crystal	symmetry	system	theory	remark	result
amorphous Zr0.54Sr0.31Al0.15O0.76N0.57	-	-	ML-r²SCAN+rVV10	a learned potential made the glass	energy of formation from the elements -2.57 eV atom⁻¹
In(101) (I4/mmm) contact to La2Pd2O5(100) (P4_2/m)	-	-	ML-r²SCAN+rVV10 with HSE06 band edges	this method failed a lab check	electron barrier height 0.53 eV
Li2ZnO2	Ibam	(121) face	ML-DFT (r2SCAN)	-	surface formation energy 0.88 J/m^2
Ni(111) bonded to CaF2(111)	-	-	ML-r²SCAN+rVV10	this method failed a lab check	interfacial work of separation 0.52 J/m^2